Output of a DFT surrogate for possibly hypothetical materials (not simulated directly).

HfZr2Sc8Mn4N13 (space group Pmmn) by ML-DFT-LDA → rigidity modulus 162 GPa
Al3Mo2O9F3 (space group No. 60) by ML-HSE06 hybrid DFT → high-frequency dielectric constant ε_∞ 2.9
non-crystalline Ta0.27Si0.51O0.07H0.15 (2.116 g/cc) by ML-r2SCAN+rVV10 (remark: a learned potential made the glass) → elastic modulus 117 GPa
Pm-3m FeNi3(111) on Pm-3m CuAu3(110) by ML-r2SCAN+rVV10 (remark: this method failed a lab check) → ideal work of separation 3.3 J m⁻²
La2Pt6Al (space group No. 164), (0001) facet by ML-RPBE → H adsorption energy (RPBE) -0.3 eV
MnGeTe homobilayer by ML-r2SCAN+rVV10 (remark: this method failed a lab check) → W_sep 0.38 J m⁻²
Pm-3m BaZrO3(110) on Fm-3m BaO(100) by ML-r2SCAN+rVV10 with HSE06 band edges → valence-band offset (film minus the substrate) -1.6 eV
Sr5LaO6 (space group C2/m), (100) surface by ML-r2SCAN meta-GGA → work function 3.0 eV